Estimates from a network trained on simulations for known or invented materials.

formula	space group	functional	estimated band gap [eV]
Ag3Cu2	I4/mmm	ML-r2SCAN meta-GGA	0.00